Within ML-r2SCAN+rVV10 with HSE06 band edges, a Ba_Ga center in BaAg3GaSe4 (C2/m) (remark: further charges may be stable) is found to have a (-/0) defect level above the top of the valence band of 0.09 eV.
Within ML-r2SCAN+U, Be3Ni4Si3O12S (P-43n) (at 300 K) is found to have a phonon thermal conductivity of the isotopically pure crystal of 15.8 W/(m·K).
Hf3Re(1 2 1) surface (Immm) was studied in ML-DFT (PBEsol), where its surface energy per unit area equals 2.22 J/m^2.
NbWMo2(1 0 2) surface (P4/mmm) was studied in ML-RPBE, where its ΔE_OH* (RPBE) equals -1.25 eV.
Within ML-GW (G₀W₀@r2SCAN), BaU2Hf2O11 (R-3m) is found to have an estimated energy gap of 4.19 eV.
A neutral v_Nb center in Nb3Tc (Fm-3m) (Nb-rich) was studied in ML-r2SCAN meta-GGA, where its defect formation energy equals 2.91 eV.
amorphous SiO2/HfO2 with an oxide layer of 50% Sr and 50% V was studied in ML-r2SCAN meta-GGA (remark: a learned potential made the glass; this method failed a lab check; the HfO2 is largely crystalline), where its Vt shift equals -0.622 V.
Within ML-r2SCAN meta-GGA, V5Cu10Bi6 (Cccm) is found to have a shear modulus of 29.1 GPa.